Estimated by a model fitted to DFT

ML-HSE06 predicts that the Na interstitial next to one Fe atom in place of a host Ga atom in wurtzite GaN (P63mc) (remark: shallow levels aren't counted) has a +1/0 level relative to the VBM of 2.04 eV.

surrogate HSE06 predicts that the nearest-neighbour pair of one In atom in place of a host Hf atom and B substituting for Hf in monoclinic HfO2 (P21/c) (remark: shallow levels aren't counted) has a ε(0/-2) − E_V of 1.38 eV.

surrogate HSE06 gives substitutional Y on the Zr site paired with an interstitial Fe atom at nearest-neighbour distance in monoclinic ZrO2 a binding energy for Y_Zr(-1) + Fe_i(0) → Y_Zr–Fe_i(-1) of 0.18 eV.

surrogate HSE06 predicts that substitutional Y on the Si site as a nearest neighbour of the C_O substitutional defect in alpha-quartz SiO2 (P3221) has a neutral binding energy of 2.79 eV.

ML-estimated HSE06 gives the 1NN complex of the Be-on-B substitution with interstitial Cu in cubic BAs (F-43m) a binding energy of the pair in charge state 0 of 0.87 eV.

surrogate r2SCAN gives Pt(i), q = 0 in TiO2 (anatase) a migration enthalpy of 1.24 eV.

surrogate r2SCAN predicts that the +1 state of vacancy-assisted Au on Si sites (with V_Si) in 3C-SiC has a migration energy of 4.42 eV.

surrogate HSE06 predicts that the first-neighbour pair formed by Zr at a site normally held by Sn and one Cu atom in place of a host Sn atom in rutile SnO2 (P42/mnm) has a binding energy evaluated at the valence band's top of 0.34 eV.

ML-estimated HSE06 gives a Sn atom occupying an Al site next to a vacant Al site in α-Al2O3 (R-3c) a reaction energy gain for Sn_Al(+1) + v_Al(0) → Sn_Al–v_Al(+1) of 0.79 eV.

ML-estimated r2SCAN predicts that the +1 state of I(O) diffusing via V(O) in GeO2 (P3121) (α-quartz) has a migration barrier of 3.5 eV.

surrogate r2SCAN gives Br_Cu bound to a nearest-neighbour Cu vacancy in Cu (fcc) a diffusion barrier of 0.79 eV.

ML-r2SCAN predicts that vacancy-assisted Ta on Ca sites (with V_Ca) [-2] in fluorite CaF2 has a migration enthalpy of 2.63 eV.

ML-predicted HSE06 gives the Be_Zn-Ni_i pair in cubic ZnS a reaction energy gain for Be_Zn(0) + Ni_i(+1) → Be_Zn–Ni_i(+1) of 0.29 eV.

ML-estimated HSE06 gives the 1NN complex of Te at a site normally held by Ge with an extra C atom between lattice sites in diamond-cubic Ge (Fd-3m) (remark: shallow levels aren't counted) a +1/0 thermodynamic level (from VBM) of 0.47 eV.

ML-predicted HSE06 hybrid DFT gives a complex of a vanadium interstitial and a substitutional Se atom in diamond cubic Si (#227) a complex binding energy (positive if bound) for n-type limit, E$_F$ = E$_c$ of 1.23 eV.

estimated HSE06 gives P on interstitial sites in the +3 charge state in bixbyite In2O3 a long-range migration barrier of 1.61 eV.